Learned estimates of DFT results.

We ran ML-r2SCAN on the InTiPt2(110) surface (space group Cmcm, #63) and found that its surface energy is 1.36 J/m^2.

When the ScRhO3(02-21) surface (space group R-3, #148) is calculated with ML-r2SCAN, the surface energy is 1.77 J/m^2.

When the (310) surface of Ta8Ti3Nb6W (space group Cm) is calculated with ML-r2SCAN, the surface energy is 2.40 J/m^2.

We ran ML-r2SCAN on the KYZnSe3(011) surface (space group Cmcm, #63) and found that its surface energy is 0.40 J/m^2.

When the (001) surface of NaLaScVO6 (space group P21) is calculated with ML-r2SCAN, the surface energy is 0.99 J/m^2.

We ran ML-r2SCAN on the PdAsO4(110) surface (space group Cm, #8) and found that its surface energy is 0.59 J/m^2.

We ran ML-r2SCAN+rVV10 on the LiAg7Cd4Si4S16(001) surface (space group P1, #1) and found that its surface energy is 0.48 J/m^2.

We ran ML-r2SCAN+rVV10 on the (11-2) surface of BeCl2SiTeSe3 (space group Cm) and found that its surface energy is 0.24 J/m^2.

We ran ML-r2SCAN on the TaY6Fe(100) surface (space group Amm2, #38) and found that its surface energy is 0.99 J/m^2.

We ran ML-r2SCAN on the (130) surface of Ti3TaN2 (space group Cmcm) and found that its surface energy is 2.48 J/m^2.

When the SrSb(21-31) surface (space group P-62m, #189) is calculated with ML-r2SCAN+rVV10, the surface energy is 0.73 J/m^2.

When the (0001) surface of Ca2Zr3N4 (space group P-3m1) is calculated with ML-PBEsol, the surface energy is 0.88 J/m^2.

We ran ML-r2SCAN on the ordered Mg0.2Zn0.8S(10-13) surface (space group P3m1, #156) and found that its surface energy is 0.58 J/m^2.

We ran ML-r2SCAN on the (31-2) surface of MnPdAu4 (space group C2/m) and found that its surface energy is 1.08 J/m^2.

We ran ML-r2SCAN on the (101) surface of ScTa6Ge (space group P4/mnc) and found that its surface energy is 2.23 J/m^2.

We ran ML-r2SCAN+rVV10 on the Ag2SnSe3(111) surface (space group Cc, #9) and found that its surface energy is 0.42 J/m^2.